Crystal  Theory  Remark  Hole barrier from the first layer into the second [eV]
junction between Ga₀.₇₅Al₀.₂₅As and Ga₀.₀₆₂₅Al₀.₉₃₇₅As, (110) orientation, at the in-plane lattice constant of Al₀.₉₃₇₅Ga₀.₀₆₂₅As  ML-HSE06 + SOC  this method failed a lab check  0.41
junction between AlSb₀.₄₃₇₅As₀.₅₆₂₅ and InP, (001) orientation, at the in-plane lattice constant of In₀.₈₇₅Al₀.₁₂₅P  ML-HSE06 + SOC  this method failed a lab check  0.42